Provenance: each value below was estimated by a machine-learned model emulating the named method, and none was calculated or measured. Some random noise has been added.

In this work, the segregation energy per dopant atom for Mg occupying one Si site where YIr meets Si(001) (remark: an idealized interface) at the estimated r2SCAN level is -3.03 eV.
For the interface segregation energy of the Ta interstitial at the interface that SiGe(110) forms with Hf5Si3 (remark: an idealized interface), estimated r2SCAN yields -1.56 eV.
Estimated r2SCAN puts the best-site segregation energy for the Cl_i defect at the interface that Si(111) forms with ZrPt3 (remark: an idealized interface) at -2.59 eV.
Our estimated HSE06 estimate of the binding energy (energy released when two neutral defects form a neutral pair) for the first-neighbour pair formed by the Sc_Ge substitutional defect and one Br atom in place of a host Ge atom in SiGe is about 1.81 eV.
With estimated r2SCAN, the relaxed work of separation for Cr(110) in contact with baddeleyite-type ZrO2(111) across an interface containing Mg at a dose of 1.2e15 cm^-2 (remark: not checked against measurements) is about 1.3 J/m².
Q: What is the estimated HSE06 defect-defect binding energy for the Sb-on-Si substitution as a nearest neighbour of the Li_Si substitutional defect in SiGe (F-43m) (remark: all defects neutral)? A: about 1.4 eV.
The estimated HSE06 functional places the pairwise binding energy for a single Bi atom replacing Cd as a nearest neighbour of the H_Te substitutional defect in zinc-blende CdTe (remark: all defects neutral) at 1.06 eV.
Checked the estimated HSE06 binding energy (separated minus paired, all defects neutral) for a pair of adjacent defects in anatase TiO2 comprising a single H atom replacing O and an extra Cu atom between lattice sites and got 2.10 eV.
The estimated r2SCAN data give the segregation energy (minimum dopant energy over interface sites minus its energy within the semiconductor) for the In-on-Ge substitution sitting between the CuZn film and the Ge(001) surface (remark: an idealized interface) as -0.78 eV.
In the case of an interface between Yb (fcc) and Ge(110) containing one Hf atom in an interstitial position (remark: an idealized interface), the bulk-to-interface segregation energy from estimated r2SCAN is -2.93 eV.
Here the pair binding strength (energy by which the neutral pair lies below its separate neutral constituents) for a complex of Si at a site normally held by Ge and an extra Cl atom between lattice sites at nearest-neighbour separation in germanium is given by estimated HSE06 as 0.30 eV.
We report the estimated HSE06 binding energy (energy released when two neutral defects form a neutral pair) for a pair of adjacent defects in germanium comprising P occupying one Ge site and Sr substituting for Ge as 1.94 eV.
In the case of the Nb_i defect at the amorphous Hf0.5Zr0.5O1.45N0.36/Si(001) interface (remark: an idealized interface; a learned potential made the glass), the segregation energy (final minus initial energy as the dopant leaves the semiconductor interior for the best interface site) from estimated r2SCAN is -1.99 eV.
Modelling the nearest-neighbour pair of one Co atom in an interstitial position and S substituting for Ge in Ge with estimated HSE06, one finds that the pair binding strength (energy by which the neutral pair lies below its separate neutral constituents) is 1.3 eV.
This section concerns the Pd(001)/PtCoO2(01-12) (delafossite structure) boundary decorated with Mn at a dose of 4.3e14 cm^-2 (remark: this method has passed no lab check, and failed one on pairs that react), whose work of adhesion (energy per area to part the interface into relaxed surfaces, leaving the impurity where the energy is lower) in estimated r2SCAN+rVV10 is about 2.42 J/m².
